Estimates, from a fitted model

ML-estimated refractive index:
Ba2GeF6 is 1.58
CaI₃Tl is 2.12
Nb₄Zn₃Ge₅O₂₁ is 2.07
Cr₂RbCs₃O₈ is 1.74
MgBrF (space group P4/nmm) is 1.67
PdLiHO₂ is 2.18
H2GeF6 is 1.34
W₃Sr₂K₂O₁₂ is 1.82
InH₀.₉₂Na₀.₀₈O₂ is 1.92
monoclinic Fe₂AsH₂CO₇ (space group P2₁/c) is 1.76
InLa₅O₁₀H₂ is 2.02
LaNaP₄O₁₂ is 1.60
LaKP₂H₄O₉ is 1.58
trigonal GeH₂S₂ (space group P-3m1) is 2.19
MgCs₃Br₅ is 1.66
PbTiSi3O9 is 1.89
Pt₂Er₂Se₇ is 3.82
Co₃RbIBr₆ is 1.94
Cd₄Si₂H₂O₉ is 1.81
Tb₂Si₂S₇ is 2.39
FeTe₆O₁₃ is 2.24
N₂H₈HfBr₆ is 1.83
CuTiCs₂F₈ is 1.51
KAsBr₆ is 2.13